Machine-learning estimates for real and hypothetical materials (not simulated directly):

When a Zr2Si/AlN (0001) Schottky junction is calculated with ML-r²SCAN with HSE06 band edges (remark: this method failed a lab check), the Schottky barrier to the conduction band is 2.48 eV.
We ran ML-HSE06 on a learned potential's paths on Ag migration by the interstitial mechanism in Ag2SnSe3 (Cc) (charge: 1, path: the easiest) and found that its migration barrier is 0.12 eV.
When Cu4MoBiO6 (P1, No. 1) is calculated with ML-r²SCAN+U, the average electron effective mass is 1.54 m_e.
When ErPt3 on Si(111) is calculated with ML-r2SCAN meta-GGA, the γ_int is -0.27 J/m².